# A fitted model's guesses for possibly hypothetical materials (not simulated directly)

* CaSiTe [Pnma], (1 0 1)-oriented surface: ML-r²SCAN+D4 ionization energy 3.82 eV
* CaAl₂Se₄ [Cccm], (0 1 1)-oriented surface: ML-r²SCAN+rVV10 ionization energy 6.59 eV
* CaZr(AsO₄)(PO₄) [P1̄], (0 1 0)-oriented surface: ML-DFT-r2SCAN ionization energy 7.50 eV
* Tl₉CeTe₆ [I4/m], (1 1 0)-oriented surface: ML-r²SCAN+rVV10 ionization energy 4.08 eV
* Mg5Au2O8 [I4/mmm], (103) surface: ML-DFT-r2SCAN ionization energy 5.53 eV
* Na₂MnCl₄ [Pbam], (1 1 1)-oriented surface: ML-DFT-r2SCAN ionization energy 5.84 eV
* Ca₄Ni₃O₁₀ [C2/m], (1 1 1)-oriented surface: ML-DFT-r2SCAN ionization energy 5.09 eV
* KNaCsGaF6 [P42/mmc], (112) surface: ML-DFT-r2SCAN ionization energy 7.83 eV
* ZnGa₂GeN₄ [I4̄2m], (1 0 2)-oriented surface: ML-DFT-r2SCAN ionization energy 5.61 eV
* LaYAl₂O₆ [Pmc2₁], (0 1 0)-oriented surface: ML-DFT-r2SCAN ionization energy 6.13 eV
* Li7MgMnInS7 [Cmc21], (110) surface: ML-DFT-r2SCAN ionization energy 5.12 eV
* Zn3CoSe4 [P-4m2], (114) surface: ML-r²SCAN+rVV10 ionization energy 5.74 eV
* ZnSbSe₂ [Pnma], (0 0 1)-oriented surface: ML-r²SCAN+rVV10 ionization energy 5.42 eV
* Y3CrS6 [Ia-3], (111) surface: ML-DFT-r2SCAN ionization energy 5.66 eV
* Cs₃(SeH)Se [P2₁/c], (0 1 0)-oriented surface: ML-r²SCAN+rVV10 ionization energy 2.91 eV
* MgZnTe₂ [I4̄2d], (1 0 2)-oriented surface: ML-DFT-r2SCAN ionization energy 5.77 eV